# Values estimated by a neural network (not first-principles results)

When P63/mmc Hf(10-11) on Pa-3 PdAs2(111), fit 2 is calculated with ML-r²SCAN+rVV10, the contact potential is -0.70 eV.

When tetragonal Sn(100) deposited on rock-salt NdS(100) is calculated with ML-r²SCAN+rVV10, the contact potential is 1.84 eV.

When cubic LaH₂(111) deposited on TiSi₂(111) (Fddd), coincidence cell 3 is calculated with ML-r²SCAN+rVV10, the contact potential is -1.94 eV.

We ran ML-r²SCAN+rVV10 on hexagonal TaSi₂(0001) deposited on fcc Au(111) and found that its contact potential is -1.01 eV.

When cubic BaNbO₃(110) deposited on fcc Cu(100) is calculated with ML-r²SCAN+rVV10, the contact potential is -1.53 eV.

When P42/mnm MoO2(001) on P6/mmm TaB2(10-11), fit 2 is calculated with ML-r²SCAN+rVV10, the contact potential is -0.13 eV.

When bcc Na(110) deposited on L21 Co₂FeAl(111) is calculated with ML-r²SCAN+rVV10, the contact potential is -1.28 eV.

We ran ML-r²SCAN+rVV10 on C2/m CuAl(10-1) on I4/m Nb5Se4(100) and found that its contact potential is 0.44 eV.

When CrB-type NiB(010) deposited on tetragonal NbTe₄(111) is calculated with ML-r²SCAN+rVV10, the contact potential is 0.57 eV.

When cubic Pd₃Sn(100) deposited on cubic La(100) is calculated with ML-r²SCAN+rVV10, the contact potential is 2.18 eV.

When P-3m1 Sb2Te(0001) on P42/mnm RuO2(110) is calculated with ML-r²SCAN+rVV10, the contact potential is -1.24 eV.

We ran ML-r²SCAN+rVV10 on AlB2-type YSi₂(101̄1) deposited on fcc Ni(111) and found that its contact potential is -0.90 eV.